Surrogate-model predictions

[surrogate HSE06] hafnium(IV) oxide (HfO2) (Pca21), pair made of lithium replacing hafnium and strontium replacing hafnium: E_b for Fermi level at the conduction band minimum (energy cost of separating the pair) = -0.65 eV
[estimated HSE06] HfZrO4 (Pc), B on Hf's site next to interstitial Mn, an ordered alloy: E_b for B_Hf⁻ + Mn_i⁴⁺ -> (B_Hf–Mn_i)³⁺ (energy cost of separating the pair) = 3.18 eV
[surrogate HSE06] monoclinic ZrO2 (P21/c), Nb on Zr's site next to interstitial Cr: E_b for Nb_Zr⁺ + Cr_i⁺ -> (Nb_Zr–Cr_i)²⁺ (energy cost of separating the pair) = -0.01 eV
[surrogate HSE06] CuAu-I ordered In0.5Ga0.5As (P-4m2), pair made of tungsten replacing gallium and yttrium replacing gallium, ordered alloy: E_b for W_Ga⁺ + Y_Ga⁰ -> (W_Ga–Y_Ga)⁺ (energy cost of separating the pair) = 0.06 eV
[ML-predicted HSE06] α-aluminum(III) oxide, pair made of calcium replacing aluminum and lithium replacing aluminum: E_b for Ca_Al⁰ + Li_Al⁺ -> (Ca_Al–Li_Al)⁺ (energy cost of separating the pair) = 1.4 eV
[estimated HSE06] cubic yttrium sesquioxide (Ia-3), pair made of fluorine replacing oxygen and tellurium replacing oxygen (remark: shallow levels aren't counted): charge-state transition level (3+/+) under the CBM = 4.26 eV
[surrogate HSE06] zinc blende gallium monoarsenide, pair made of scandium replacing gallium and strontium replacing gallium: E_b for Fermi level at the valence band maximum (energy cost of separating the pair) = 0.06 eV
[estimated HSE06] 2H-WSe2 (P63/mmc), Ti on W's site next to a vacancy of W: E_b for Fermi level at the conduction band minimum (energy cost of separating the pair) = -0.72 eV
[ML-predicted HSE06] antiferrodistortive strontium titanium trioxide, pair made of carbon replacing oxygen and selenium replacing oxygen (remark: shallow levels aren't counted): charge-state transition level (0/2-) referenced to the VBM = 2.94 eV
[estimated HSE06] β-Si3N4 (P63/m), Fe on Si's site next to Se on N's site: E_b for Fe_Si²⁻ + Se_N⁻ -> (Fe_Si–Se_N)³⁻ (energy cost of separating the pair) = 0.02 eV
[surrogate HSE06] hafnium(IV) silicate (HfSiO4) (I41/amd), pair made of magnesium replacing silicon and interstitial chlorine (remark: shallow levels aren't counted): charge-state transition level (0/-) under the CBM = 5.59 eV
[ML-predicted HSE06] diamond cubic Si (Fd-3m), interstitial Cr next to interstitial Mn (remark: shallow levels aren't counted): charge-state transition level (2+/+) referenced to the VBM = 0.37 eV
[surrogate HSE06] monoclinic gallium sesquioxide, pair made of carbon replacing oxygen and interstitial iron: E_b for neutral pair from neutral constituents (energy cost of separating the pair) = 1.4 eV
[ML-predicted HSE06] 4H-carborundum, pair made of chlorine replacing silicon and phosphorus replacing silicon (remark: shallow levels aren't counted): charge-state transition level (4+/3+) referenced to the VBM = 0.15 eV
[ML-estimated HSE06] zinc-blende SiGe (F-43m), Sb on Si's site next to interstitial vanadium (V, which isn't a vacancy), an ordered alloy: E_b for Sb_Si⁺ + vanadium_i⁰ -> (Sb_Si–vanadium_i)⁺ (energy cost of separating the pair) = 0.16 eV
[surrogate HSE06] h-boron nitride (P63/mmc), pair made of iron replacing boron and tungsten replacing boron: E_b for Fe_B⁰ + W_B³⁺ -> (Fe_B–W_B)³⁺ (energy cost of separating the pair) = 0.42 eV
[surrogate r²SCAN] α-quartz germanium(IV) oxide, oxygen-vacancy-assisted migration of oxygen-site selenium, neutral charge state: migration barrier = 3.49 eV
[ML-HSE06] anatase (titanium(IV) oxide), pair made of gallium replacing titanium and strontium replacing titanium: E_b for Ga_Ti⁻ + Sr_Ti⁰ -> (Ga_Ti–Sr_Ti)⁻ (energy cost of separating the pair) = 0.63 eV
[ML-predicted HSE06] sinoite (disilicon dinitride oxide), pair made of phosphorus replacing silicon and interstitial manganese: E_b for P_Si⁻ + Mn_i⁰ -> (P_Si–Mn_i)⁻ (energy cost of separating the pair) = 1.93 eV
[ML-estimated r²SCAN] CaF2 (Fm-3m), Hf migration by the interstitial mechanism, fluorite-type, charge 0: migration barrier = 1.3 eV
[ML-estimated HSE06] alpha-quartz silicon(IV) oxide, pair made of carbon replacing silicon and iron replacing silicon (remark: shallow levels aren't counted): charge-state transition level (0/-) under the CBM = 5.38 eV
[surrogate HSE06] Ge (Fd-3m), K migration by the interstitial mechanism, diamond-cubic, charge +1: migration barrier = 1.33 eV
[ML-estimated HSE06] rhombohedral lanthanum aluminium oxide, cobalt diffusing interstitially, 2+ charge state: migration barrier = 2.16 eV
[ML-HSE06] wurtzite gallium mononitride, pair made of zinc replacing gallium and interstitial carbon: E_b for Zn_Ga⁻ + C_i²⁺ -> (Zn_Ga–C_i)⁺ (energy cost of separating the pair) = 1.82 eV
[surrogate HSE06] indium gallium zinc oxide (InGaZnO4) (P2/m), pair made of sodium replacing indium and tin replacing gallium, ordered alloy (remark: shallow levels aren't counted): charge-state transition level (+/0) referenced to the VBM = 0.34 eV
[ML-r²SCAN] bixbyite diindium trioxide, ruthenium diffusing interstitially, neutral charge state: migration barrier = 1.62 eV
[ML-HSE06] zinc blende ZnTe, yttrium diffusing interstitially, 3+ charge state: migration barrier = 1.34 eV
[ML-estimated r²SCAN] cuprite red copper oxide, manganese diffusing interstitially, 4+ charge state: migration barrier = 0.69 eV
[estimated HSE06] bromellite (beryllium monoxide), pair made of arsenic replacing beryllium and a vacancy on the beryllium sublattice (remark: shallow levels aren't counted): charge-state transition level (-/3-) referenced to the VBM = 7.11 eV
[estimated r²SCAN] zinc blende gallium(III) antimonide, carbon diffusing interstitially, 2- charge state: migration barrier = 0.83 eV
[ML-predicted HSE06] hexagonal La2O3 (P-3m1), Ge on La's site next to interstitial Ni: E_b for Ge_La⁻ + Ni_i⁰ -> (Ge_La–Ni_i)⁻ (energy cost of separating the pair) = 0.98 eV
[ML-predicted HSE06] sphalerite-type cadmium(II) telluride, pair made of bromine replacing tellurium and silicon replacing tellurium: E_b for Br_Te⁺ + Si_Te²⁻ -> (Br_Te–Si_Te)⁻ (energy cost of separating the pair) = 0.64 eV